Estimates for ideal, clean interfaces

orthorhombic SiS2 (110)/rhombohedral BaTiO3 (11-20) was studied in ML-r²SCAN+rVV10, where its work per unit area to separate the interface into two free surfaces equals 0.33 J m⁻².
Within ML-r²SCAN+rVV10, Pm-3m MgPd(100) on Fm-3m ZrN(100) is found to have a work per unit area to separate the interface into two free surfaces of 3.1 J m⁻².
rhombohedral PdCoO2 (01-12)/trigonal MgO2H2 (0001) was studied in ML-r²SCAN+rVV10 (remark: this method failed a lab check: work of separation), where its work per unit area to separate the interface into two free surfaces equals 0.49 J m⁻².
Within ML-r²SCAN+rVV10, tetragonal NbPd3 (112)/cubic Co (111) is found to have a work per unit area to separate the interface into two free surfaces of 3.95 J m⁻².
Within ML-r²SCAN+rVV10, R-3m PtCoO2(0001) on R-3m Bi2Te3(0001) (remark: this method failed a lab check: work of separation) is found to have a work per unit area to separate the interface into two free surfaces of 2.54 J m⁻².
Within ML-r²SCAN+rVV10, orthorhombic CuSbS2 (001)/cubic BaZrO3 (100) is found to have a work per unit area to separate the interface into two free surfaces of 0.7 J m⁻².
Cr(110) on B-ended MoB2(0001) (rhombohedral MoB2 structure) was studied in ML-r²SCAN+rVV10 (remark: this method has passed no lab check, and failed one on pairs that react), where its reversible work per unit area to separate the interface into two free surfaces equals 4.84 J m⁻².
Fd-3m LuIr2(110) on Pbcn V2C(110) was studied in ML-r²SCAN+rVV10, where its work per unit area to separate the interface into two free surfaces equals 6.22 J m⁻².